Machine-learning estimates for known or invented materials (not simulated directly):

Task: estimate the ML-r2SCAN meta-GGA result for Cd1 In1 Sb1 Te1 [R3m].
Answer: electronic permittivity 11